Estimated by a model fitted to DFT

formula	space group	case	functional	remark	result
β-Si3N4	-	Ca_Si-Sn_Si pair	ML-predicted HSE06	shallow levels aren't counted	thermodynamic -1/-2 level above the valence band 1.96 eV
hexagonal La2O3	-	Lu-on-La substitution with Ge occupying one La site as its nearest neighbour	estimated HSE06	shallow levels aren't counted	transition level above valence band (+2/+1) 0.56 eV
β-Ga2O3	-	Nb substituting for Ga and one Ge atom in place of a host Ga atom side by side	ML-HSE06	shallow levels aren't counted	transition level above valence band (+3/+2) 2.48 eV
3C-SiC	-	B at a C site paired with an extra, interstitial Cl atom	surrogate HSE06	shallow levels aren't counted	+2/+1 ionization level above the VBM 0.25 eV
h-BN	-	Ag on B's site next to In on B's site	estimated HSE06	shallow levels aren't counted	E(+1/0) − E_VBM 0.59 eV
monoclinic HfO2	P21/c	first-neighbour pair formed by an interstitial K atom and a single O interstitial	ML-HSE06	shallow levels aren't counted	position of the +1/-1 level above the VBM 2.14 eV
rutile SnO2	-	nearest-neighbor pair of a vacant Sn site and P at a Sn site	ML-HSE06	shallow levels aren't counted	transition level for -2/-3 relative to the VBM 2.26 eV
germanium	-	1NN complex of the Mn_i defect with the C_Ge substitutional defect	surrogate HSE06	shallow levels aren't counted	E(+1/0) − E_VBM 0.53 eV
2H-MoS2	P63/mmc	Ni at a site normally held by Mo with one Hf atom in place of a host Mo atom as its nearest neighbour	ML-HSE06	shallow levels aren't counted	ε(-1/-2) − E_V 0.68 eV
silicon	-	Cu_i defect next to the As-on-Si substitution	ML-HSE06	shallow levels aren't counted	ε(+2/+1) above the valence band maximum 0.57 eV
w-AlN	-	Cd on Al's site next to S on N's site	ML-HSE06	shallow levels aren't counted	location of ε(+1/0) above the valence band edge 0.4 eV
wurtzite BeO	P63mc	Cu_i-H_i pair	ML-predicted HSE06	shallow levels aren't counted	0/-2 level, VBM-referenced 8.28 eV